Task: estimate the ML-r²SCAN+rVV10 result for arsenene monolayer on a zinc(10-10) electrode.
Answer: work per unit area to rigidly separate the interface 0.4 J/m^2

Q: What does ML-r²SCAN give for YFeW₂N₄ [Cmcm]?
A: The E_f is -0.8 eV atom⁻¹.

Task: estimate the ML-r²SCAN result for VNi₃RhAu₂ [Im-3].
Answer: E_f 0.0 eV atom⁻¹

Q: What does ML-r²SCAN give for amorphous silicon aluminum boron oxynitride (Si₀.₆₄Al₀.₂₉B₀.₀₇O₀.₅₄₄N₀.₈₅₁) (remark: a learned potential made the glass)?
A: The static dielectric constant ε0 is 8.